Surrogate-model predictions

compound, case, theory, remark, transition level for +1/0 relative to the VBM [eV]
zinc-blende GaP, oxygen atom occupying a phosphorus site next to scandium substituting for gallium, surrogate HSE06, shallow levels aren't counted, 1.32